Learned estimates of DFT results for known or invented materials

Calculations on Au(111) on BaO-ended BaTiO3(001) (cubic perovskite structure) with ML-r2SCAN+rVV10 with HSE06 band edges yield an electron barrier of 2.56 eV.
Calculations on Ag(111) on CaTiO3(001) (orthorhombic perovskite structure) with ML-r2SCAN+rVV10 with HSE06 band edges yield an electron barrier of 0.37 eV.
With ML-r2SCAN+rVV10 with HSE06 band edges, we obtain for a film of rhodium (111) on zinc aluminate (001) an electron barrier of 2.96 eV.
Calculations on a film of palladium (001) on lithium metasilicate (100) with ML-r2SCAN+rVV10 with HSE06 band edges yield an electron barrier of 3.72 eV.
With ML-r2SCAN+rVV10 with HSE06 band edges, we obtain for a film of lead (111) on lanthanum oxyorthosilicate (−101) an electron barrier of 2.78 eV.
With ML-r2SCAN+rVV10 with HSE06 band edges, we obtain for a film of titanium nitride (001) on Ti-terminated calcium titanate (010) an electron barrier of 0.15 eV.
Calculations on a film of aluminum (001) on sodium fluoride (001) with ML-r2SCAN+rVV10 with HSE06 band edges yield an electron barrier of 2.99 eV.
With ML-r2SCAN+rVV10 with HSE06 band edges, we obtain for Sc(0001) on Sr-ended SrHfO3(010) (orthorhombic perovskite structure) an electron barrier of 1.03 eV.
Calculations on a film of palladium (111) on magnesium oxide (001) with ML-r2SCAN+rVV10 with HSE06 band edges yield an electron barrier of 4.13 eV.
Calculations on a film of lanthanum (111) on rutile-type titanium dioxide (101) with ML-r2SCAN+rVV10 with HSE06 band edges yield an electron barrier of 0.35 eV.
Calculations on a film of thallium (0001) on Hf-terminated strontium hafnate (101) with ML-r2SCAN+rVV10 with HSE06 band edges yield an electron barrier of 2.36 eV.
Calculations on Zr(0001) on Ti-ended CaTiO3(010) (orthorhombic perovskite structure) with ML-r2SCAN+rVV10 with HSE06 band edges yield an electron barrier of 0.18 eV.